Surrogate-model predictions (not simulated directly):

Mg2Si3Ge3O14 (Ima2, No. 46), gold interstitial (Au_i) by an ML model of the study of a defect (r2SCAN, against HSE06's band edges, with one trapped carrier's self-interaction removed) (remark: further charges may be stable) → defect formation energy for a midgap Fermi level, minimized over the allowed atomic chemical potentials 3.31 eV